Machine-learning estimates, not calculations

Crystal, Symmetry, System, Method, Remark, Result
4H-CSi, "P6₃mc, no. 186", complex formed by a chlorine atom occupying a silicon lattice site and a vanadium atom occupying a silicon lattice site, ML-estimated hybrid DFT (HSE06), shallow levels aren't counted, donor level (0/1+) above E_v 1.75 eV
orthorhombic Si2N2O, -, H_i defect and a single Ti atom replacing Si on neighbouring sites, estimated HSE06, shallow levels aren't counted, -1/-2 level relative to the VBM 5.69 eV
ferroelectric orthorhombic HfO2, -, S in place of one O atom paired with interstitial Cu, ML-HSE06, shallow levels aren't counted, +1/-1 ionization level above the VBM 4.85 eV
sphalerite ZnTe, -, vacancy on the Zn site paired with a C atom at an interstitial site, ML-estimated HSE06, shallow levels aren't counted, 0/-2 charge-state transition energy above the VBM 1.17 eV
β-Ga2O3, -, N on O's site next to interstitial F, ML-estimated HSE06, shallow levels aren't counted, ε(+2/+1) above the valence band maximum 1.52 eV
wurtzite AlN, -, Cl on N's site next to interstitial N, estimated HSE06, shallow levels aren't counted, location of ε(+1/-1) above the valence band edge 4 eV
monoclinic ZrO2, -, single Nb atom replacing Zr next to a single Ni interstitial, ML-HSE06, shallow levels aren't counted, ε(+3/+2) above the valence band maximum 2.03 eV
alpha-quartz GeO2, P3121, nearest-neighbor pair of an O interstitial and Sc on the Ge site, ML-predicted HSE06, shallow levels aren't counted, ε(-1/-3) referenced to the valence band edge 4.62 eV